Machine-learning estimates, not calculations

According to ML-HSE06, the C–H complex (C_O–H_i) in θ-aluminium oxide (#12) (remark: shallow levels aren't counted) has an ε(3+/+) − E_v of 1.74 eV. At the estimated HSE06 level, the Ti–H complex (Ti_Si–H_i) in sinoite (disilicon dinitride oxide) (remark: shallow levels aren't counted) shows an ε(+/0) − E_v of 3.27 eV. According to ML-HSE06, a defect pair of substitutional vanadium on the Si site and an interstitial Cu atom in 4H-carborundum (remark: shallow levels aren't counted) has an ε(-/2-) − E_v of 3.13 eV. According to ML-HSE06, the Be–Ge complex (Be_Si–Ge_Si) in α-quartz silicon(IV) oxide (#154) (remark: shallow levels aren't counted) has an ε(+/0) − E_v of 0.39 eV. At the estimated HSE06 level, the Sr–Ti complex (Sr_Si–Ti_Si) in beta-trisilicon tetranitride (remark: shallow levels aren't counted) shows an ε(+/0) − E_v of 0.5 eV. At the ML-predicted HSE06 level, Cu on La's site next to a vacancy of Al in rhombohedral LaAlO3 (R-3c) (remark: shallow levels aren't counted) shows an ε(3-/4-) − E_v of 1.62 eV. According to ML-predicted HSE06, Cl on As's site next to a vacancy of As in zinc-blende AlAs (F-43m) (remark: shallow levels aren't counted) has an ε(0/-) − E_v of 1.76 eV. According to ML-estimated HSE06, the Cr–Ni complex (Cr_i–Ni_i) in hafnium dioxide (#29) (remark: shallow levels aren't counted) has an ε(2+/+) − E_v of 3.08 eV. According to ML-predicted HSE06, the Cr–H complex (Cr_i–H_i) in aluminium nitride (remark: shallow levels aren't counted) has an ε(+/0) − E_v of 3 eV. At the surrogate HSE06 level, the P–Li complex (P_O–Li_i) in rutile tin(IV) oxide (#136) (remark: shallow levels aren't counted) shows an ε(6+/4+) − E_v of 0.85 eV. At the ML-HSE06 level, the C–Mn complex (C_O–Mn_i) in zinc monoxide (remark: shallow levels aren't counted) shows an ε(2+/+) − E_v of 1.46 eV. According to ML-estimated HSE06, the Hf–Zr complex (Hf_Ga–Zr_Ga) in gallium mononitride (remark: shallow levels aren't counted) has an ε(2+/+) − E_v of 3.01 eV. At the ML-estimated HSE06 level, a defect pair of substitutional Mg on the Ge site and an interstitial vanadium atom in zinc-blende SiGe (long-range-ordered alloy) (remark: shallow levels aren't counted) shows an ε(+/0) − E_v of 0.11 eV. At the surrogate HSE06 level, the Te–Ti complex (Te_Si–Ti_Si) in elemental silicon (remark: shallow levels aren't counted) shows an ε(+/0) − E_v of 0.88 eV. At the surrogate HSE06 level, the F–Si complex (F_O–Si_Sr) in tetragonal strontium titanium oxide (remark: shallow levels aren't counted) shows an ε(3+/+) − E_v of 3 eV. According to estimated HSE06, Li on In's site next to Zn on In's site in zinc-blende InP (F-43m) (remark: shallow levels aren't counted) has an ε(-/2-) − E_v of 0.52 eV.